compound  space group  case  method  result
Ca₃Sn₂O₇  Cmcm, No. 63  Sn_Ca + Ca_Sn antisite pair, charge: 0  ML-r²SCAN  energy to exchange two nearby atoms 2.44 eV
Sc₂AgC  R3̄m, No. 166  (101̄4) slab  ML-r²SCAN  surface energy 1.17 J/m²